ML-r2SCAN gives the (101) surface plane of tetragonal Ba2InGaSnO3 (space group P4/nmm, #129) a workfunction of 3.00 eV.